Estimated by a model fitted to DFT

According to ML-predicted r2SCAN+rVV10, the Mn₅Ge₃(10-10)/WC(10-10) interface has a work of separation of 3.2 J/m².

At the ML-predicted r2SCAN+rVV10 level, the CdTe(110)/SnO(001) interface shows a work of separation of 0.21 J/m².